To the reader: each result here is what a machine-learned model estimates the named functional would give, not a calculation or measurement. Some random noise has been added.

Method: ML-estimated HSE; property: binding energy (positive if they attract) (between neutral defects); structure: a F–Ti defect pair (F$_\text{i}$–Ti$_\text{i}$) in silicon-I; value: 1.0 eV.
ML-estimated r2SCAN+rVV10 puts the relaxed film-substrate work of separation for CuAu(101) in contact with SnO2(101) across an interface containing an amount of nitrogen equivalent to 1/4 ML (remark: this method failed a lab check: a work of adhesion's change between two substrates) at 1.5 J m-2.
The value we adopt for the ML-estimated r²SCAN relaxed work of separation (impurity left on the energetically preferred surface) of a film of Pt(111) on Ti-terminated Ti2AlC(0001) with 8.9 atoms of boron per square nanometre at the interface (remark: not checked against measurements) is about 4.67 J m-2.
The ML-estimated r2SCAN+rVV10 data give the work of separation for an overlayer of Pb(111) on NaCl(001) with 6.5e14 atoms/cm² of magnesium at the buried interface (remark: this method failed a lab check: a work of adhesion's change between two substrates) as 0.3 J m-2.
